Formula	Symmetry	System	Functional	Remark	Result
Tc2C	Pbcn	Tc migration by the vacancy mechanism, path: the easiest	ML-r2SCAN on a learned potential's paths	-	migration barrier 2.37 eV
amorphous Hf68Co32 oxynitride with 14% N	-	-	ML-r2SCAN meta-GGA	a learned potential made the glass	static dielectric constant 19.5